Approximate values from a learned model for known or invented materials (not calculations):

ML-r²SCAN gives the (10-11) surface of ThSnHg (P-62m) a work function Φ of 3.77 eV. ML-r²SCAN predicts that the (101) surface of Ba4PtSi3 (Pmm2) has a work function Φ of 2.03 eV.